The (111) surface of YSc2CdCoO7 in P2/c (from the bulk band edges) was studied in ML-r2SCAN+U, where its ionization energy equals 6.0 eV.